Estimates, from a fitted model

# ML-estimated highest zone-centre phonon frequency [cm-1]
K2PbBr6 (No. 225), 198
Na3GaO2, 537
Nb4ZnNiS12, 453
Ca2ZnCuO4, 649
NdAl3(ScO3)4 (No. 155), 791
CaTiS3 (P63/mmc), 386
K2LiSc0.98Cr0.02F6, 530
ZrGa3Cl13, 439
LuFe0.61Mn0.39O3, 668
GdAgOSe, 426
Sr3YRuO6, 638
KTaWO5, 914
Ni5Al, 349
LaSi2AgW2O12, 1120
Cs4Bi2Pt7, 217
CoTa1.28Nb0.72O6, 890
K2NaFe(CN)6, 2098
BaHoZn2O5, 665
Sn0.94Al0.06S2, 370
KAuN2, 1450
GaAs0.25P0.75, 374
Cd3MnBa2S6, 331
NaNbSi3O9, 1157
Rb2GeCl6, 343
Cs2GeSi2, 503
TiFeBi0.86Nd0.14PbO6 (No. 99), 708
MnGd2CoS6, 365
YMnOF5, 748
CrZrSe4, 283
NdRuO3, 619
Ba2HoFeO6, 719
K2CeF6, 485